Rough figures, taken from calculations and perturbed at random

approximate HSE06 run on monoclinic HfO2 (P21/c), F on the O sublattice adjacent to S on the O sublattice (remark: a level of F_O–S_O may be missing) finished: neutral complex dissociation energy = 0.07 eV